Crystal & Symmetry & Functional & Efficiency of an ideal solar cell 0.5 μm thick by direct absorption [%] \\
\hline
CsPbS4V & P21/m & ML-r²SCAN+rVV10 shifted to the HSE06 gap & 9 \\
Br6Cs2LiTl & Fm-3m & ML-r²SCAN+rVV10 shifted to the HSE06 gap & 19 \\
CaZrF6 & Fm-3m & ML-r²SCAN shifted to the HSE06 gap & 0 \\
Co(IO3)2·4H2O & P21/c & ML-r²SCAN+rVV10 shifted to the HSE06 gap & 0 \\
AgS2Y & I41md & ML-r²SCAN shifted to the HSE06 gap & 3 \\
NaGaTeSe & I212121 & ML-r²SCAN+rVV10 shifted to the HSE06 gap & 7 \\
F8Ir2Mg & P-1 & ML-r²SCAN+U+rVV10 shifted to the HSE06 gap & 3 \\
CaCl8Fr4Rb2 & Fmmm & ML-r²SCAN+rVV10 shifted to the HSE06 gap & 0 \\
Fe6Mg3O16Sn2 & P-1 & ML-r²SCAN+U shifted to the HSE06 gap & 1 \\
As2Cs2GaNa & Ibam & ML-r²SCAN+rVV10 shifted to the HSE06 gap & 21 \\
C13H6MoO5 & P-1 & ML-r²SCAN+rVV10 shifted to the HSE06 gap & 12 \\
F10K2LiRhSc2 & I-4 & ML-r²SCAN shifted to the HSE06 gap & 1 \\
O7PtTiY2 & P21/c & ML-r²SCAN shifted to the HSE06 gap & 1 \\
Ba2Ca4Cd2SrTe9 & P-3m1 & ML-r²SCAN+rVV10 shifted to the HSE06 gap & 11 \\
Na2Te6Tm2U & C2/m & ML-r²SCAN shifted to the HSE06 gap & 17 \\
B6FNTl6 & Pnma & ML-r²SCAN+rVV10 shifted to the HSE06 gap & 13 \\
gallium oxychloride & Pnma & ML-r²SCAN shifted to the HSE06 gap & 0 \\
Mg(N3)2·6H2O & Fmmm & ML-r²SCAN+rVV10 shifted to the HSE06 gap & 0 \\
calcium magnesium oxide & Cmme & ML-r²SCAN shifted to the HSE06 gap & 0 \\
K2LuGeTe4Br5 & R-3 & ML-r²SCAN+rVV10 shifted to the HSE06 gap & 19 \\
Br2GaI & P-1 & ML-r²SCAN+rVV10 shifted to the HSE06 gap & 1 \\
Ba8HfO24Zr7 & Pm-3m & ML-r²SCAN shifted to the HSE06 gap & 0 \\
C15H17N3As4 & P-1 & ML-r²SCAN+rVV10 shifted to the HSE06 gap & 2 \\
BrC2F8Sb & P21/c & ML-r²SCAN+rVV10 shifted to the HSE06 gap & 0 \\